{"formula": "Ga₇Sr₇Ba₄CsSi₁₂", "sg": "I4/mmm, no. 139", "xc": "ML-DFT (r2SCAN)", "density of states at the Fermi level [per eV per atom]": 0.260}
{"formula": "Mg4Ir2In", "sg": "P63/mmc", "xc": "ML-DFT (r2SCAN)", "density of states at the Fermi level [per eV per atom]": 0.421}